Rough figures, taken from calculations and perturbed at random.

With the approximate r2SCAN+rVV10 with HSE06 band edges functional, the conduction band offset (Te relative to LaSeF) for the trigonal Te(101̄0)/hexagonal LaSeF(0001) heterojunction works out to about -2.10 eV.
For the interface between Al(001) and fluorite-structured SrF₂(111), the approximate r2SCAN+rVV10 with HSE06 band edges φBn is 2.76 eV.
The approximate r2SCAN (VASP, on a learned potential's structure, cutoff ev: 450, mesh ang: 32, semicore: True) data give the ΔE_seg per defect for a Σ19(331) grain boundary in Rh, second form, with O for its tight atom as -1.19 eV.
The table lists the approximate r2SCAN site energy when replacing a host atom in the second germanium atomic layer, with the main interface site taken as zero for substitutional In on Ge or Si sites at the Ge/Si(001) interface (1.69 × 10¹⁴ atoms per square centimeter) as about 0.0 eV.
The entry for diffusion of interstitial Si in zinc-blende GaAs (2+ charge state) records the approximate HSE06 3D migration barrier as 1.0 eV.
Entry for the C_S–Re_W center in 2H-WS₂ (P6₃/mmc, no. 194) (remark: the donor level of Re_W is probably too deep): approximate r2SCAN E_bind for (C_S-Re_W)⁻ from C_S⁻ + Re_W⁰ (energy cost of separating the pair) = about 0.57 eV.
When migration of the Ca_Al–V_Al pair in corundum Al₂O₃ (4- charge state) (remark: 2 of the search's elastic bands or relaxations gave no result, which could hide a lower path; The guest and the vacancy have formal charges of one sign, so they may repel, and be kept together only by the definition) is treated with approximate r2SCAN, the upper bound for the barrier height of long-range 3-D migration is about 2.7 eV.
In this work, the work of interfacial separation per unit area for the interface between Na(110) and B-terminated aluminium diboride-structured ZrB₂(0001) at the approximate r2SCAN+rVV10 level is about 2.5 J/m².
In approximate HSE06, the E(impurity at interface) − E(impurity in bulk Si) associated with Si₀.₅Ge₀.₅ on (001) Si with Be substitution for either Ge or Si at the interface (1.69 × 10¹⁴ atoms per square centimeter) (remark: the alloy is an ordered stand-in) is -0.60 eV.
The entry for the hexagonal BN(0001)/orthorhombic Sb₂S₃(100) heterojunction records the approximate r2SCAN+rVV10 with HSE06 band edges conduction band offset (BN relative to Sb₂S₃) as 1.78 eV.
Our approximate r2SCAN estimate of the minimum energy found with respect to the nearest pair for charge 0 and defect–defect distance 3.85 Å for the Bi_Si–In_Si center in Si-I is about 0.41 eV.
The valence band offset (In₂Se₃-tet relative to MoS₂) obtained with approximate r2SCAN+rVV10 with HSE06 band edges for MoS2 on In2Se3-tet (remark: this method failed a lab check: barrier for holes) is about 1.0 eV.
Q: What is the approximate r2SCAN (VASP, on a learned potential's structure, coarse mesh, grain ang: 13, relaxed ang: 9) ΔE_seg per defect for a Σ = 13 (134) rhodium grain boundary with F inserted into interstice 2? A: -2.35 eV.
In the case of diffusion of interstitial F in corundum Al₂O₃ (1- charge state), the 3D migration barrier from approximate r2SCAN is 2.8 eV.
Evaluating the ΔΦBn for the S-doped Si₀.₅Ge₀.₅/a-Ti₀.₅₀(Si,Ge)0.50 junction (wide sample 6, dopant on Si site 3 in layer 3, 4 neighboring Si) with approximate HSE06 + SOC gives -0.3 eV.
In approximate r2SCAN, the interfacial segregation energy relative to bulk AlAs associated with AlAs on (001) GaAs with N substitution for As at the interface (1.56 × 10¹⁴ atoms per square centimeter) is about -0.1 eV.
The approximate HSE06 value of the metastable acceptor ionization energy (0/-) for Ga on Al's site next to Hf on Al's site in θ-Al2O3 (C2/m) is 5.52 eV.
Using approximate r2SCAN, we find that the interfacial segregation energy relative to bulk AlN for In in place of Al or Ga at the interface of AlN on GaN(0001) (0.71×10¹⁴ per cm²) is about 0.04 eV.
